# Properties predicted by machine learning for materials that may not exist

We ran ML-r²SCAN on AlNb/ZrO2 (remark: a learned potential made the glass; this method failed a lab check) and found that its effective work function is 3.8 eV. We ran ML-r²SCAN on crystalline TaAlN2/HfSiO4, with 7 interfacial O atoms per nm² (remark: a learned potential made the glass; this method failed a lab check) and found that its effective work function is 4.8 eV. When AlMg/ZrO2 is calculated with ML-r²SCAN (remark: a learned potential made the glass; this method failed a lab check), the effective work function is 3.5 eV. When largely disordered HfRu on amorphous Al2O3 with 4.5 O/nm² between them is calculated with ML-r²SCAN (remark: a learned potential made the glass; this method failed a lab check), the effective work function is 4.0 eV. When largely disordered Ni3Lu/HfO2 is calculated with ML-r²SCAN (remark: a learned potential made the glass; this method failed a lab check), the effective work function is 3.8 eV. We ran ML-r²SCAN on BaTa/HfO2, with 2 interfacial O atoms per nm² (remark: a learned potential made the glass; this method failed a lab check) and found that its effective work function is 3.2 eV. When crystalline Os3Ta/Al2O3, with 2 interfacial O atoms per nm² is calculated with ML-r²SCAN (remark: a learned potential made the glass; this method failed a lab check), the effective work function is 4.7 eV. We ran ML-r²SCAN on Ti3Ir/ZrO2 (remark: a learned potential made the glass; this method failed a lab check) and found that its effective work function is 3.7 eV. When crystalline W3MoC4/HfO2 is calculated with ML-r²SCAN (remark: a learned potential made the glass; this method failed a lab check), the effective work function is 4.2 eV. When crystalline NbAlN2 on amorphous HfO2 is calculated with ML-r²SCAN (remark: a learned potential made the glass; this method failed a lab check), the effective work function is 3.9 eV. We ran ML-r²SCAN on largely disordered CuSr/HfO2, with 2 interfacial O atoms per nm² (remark: a learned potential made the glass; this method failed a lab check) and found that its effective work function is 3.4 eV. We ran ML-r²SCAN on crystalline TcW/ZrO2 (remark: a learned potential made the glass; this method failed a lab check) and found that its effective work function is 4.1 eV. When crystalline NiRh/Al2O3 is calculated with ML-r²SCAN (remark: a learned potential made the glass; this method failed a lab check), the effective work function is 5.0 eV. When Tl3Co/ZrO2 is calculated with ML-r²SCAN (remark: a learned potential made the glass; this method failed a lab check), the effective work function is 3.9 eV. We ran ML-r²SCAN on Ti3Ba on amorphous SiO2 (remark: a learned potential made the glass; this method failed a lab check) and found that its effective work function is 2.8 eV. When crystalline Os3Nb on amorphous HfO2 with 7 O/nm² between them is calculated with ML-r²SCAN (remark: a learned potential made the glass; this method failed a lab check), the effective work function is 5.0 eV. We ran ML-r²SCAN on crystalline Ti3ZrC4 on amorphous Al2O3 with 4.5 O/nm² between them (remark: a learned potential made the glass; this method failed a lab check) and found that its effective work function is 3.7 eV. When Tc/ZrO2 is calculated with ML-r²SCAN (remark: a learned potential made the glass; this method failed a lab check), the effective work function is 4.2 eV. When Ti3V/Al2O3 is calculated with ML-r²SCAN (remark: a learned potential made the glass; this method failed a lab check), the effective work function is 3.7 eV. We ran ML-r²SCAN on largely disordered HfPb on amorphous ZrO2 with 7 O/nm² between them (remark: a learned potential made the glass; this method failed a lab check) and found that its effective work function is 3.8 eV. When crystalline Nb3HfC4/HfSiO4 is calculated with ML-r²SCAN (remark: a learned potential made the glass; this method failed a lab check), the effective work function is 4.4 eV. We ran ML-r²SCAN on crystalline Nb3AlN4/SiO2 (remark: a learned potential made the glass; this method failed a lab check) and found that its effective work function is 4.1 eV. We ran ML-r²SCAN on Tc3Ir/SiO2 (remark: a learned potential made the glass; this method failed a lab check) and found that its effective work function is 4.3 eV. We ran ML-r²SCAN on TaNb/Al2O3 (remark: a learned potential made the glass; this method failed a lab check) and found that its effective work function is 3.9 eV.